Machine-learning estimates for real and hypothetical materials

Task: estimate the ML-DFT-r2SCAN result for DyHfN2I (No. 156).
Answer: hole mass 0.63 m_e

Q: What does ML-DFT-r2SCAN give for Co2SiNi2Ir3Ru (No. 164)?
A: The plasma frequency is 4.42 eV.

Task: estimate the ML-DFT-r2SCAN result for amorphous aluminum silicon tin oxynitride (Si/(Al+Si+Sn) = 0.42, Sn/(Al+Si+Sn) = 0.14, N/(N+O) = 0.43) (remark: a learned potential made the glass).
Answer: static dielectric constant 9.7

Task: estimate the ML-r2SCAN with HSE06 band edges result for O on P's site in FeP4 (P21/c) (remark: further charges may be stable).
Answer: transition level above valence band (+1/0) 1.19 eV

Task: estimate the ML-DFT-PBEsol result for Ni2Mo2C3 (No. 12).
Answer: energy of formation -0.05 eV/atom

Task: estimate the ML-DFT-r2SCAN result for LaPt4Au (No. 216).
Answer: plasma frequency 4.29 eV

Task: estimate the ML-r2SCAN+rVV10 result for In2As6Rh15 (No. 123).
Answer: shear modulus 79 GPa

Q: What does ML-DFT-r2SCAN give for largely disordered PtTa/amorphous HfO2 (remark: a learned potential made the glass)?
A: The unrelaxed work of separation is 3.73 J/m².

Q: What does ML-r2SCAN+rVV10 give for KOsH2Br8 (P-1)?
A: The mean electron mass is 5.5 m_e.

Q: What does ML-DFT-r2SCAN give for Ca4PSe2Br (P2/m)?
A: The mean electron mass is 0.43 m_e.

Q: What does ML-r2SCAN+rVV10 give for Y4ZnN (No. 12)?
A: The estimated band gap is 0.00 eV.

Q: What does ML-r2SCAN+rVV10 give for RbNbSe3 (No. 14)?
A: The shear modulus is 9.8 GPa.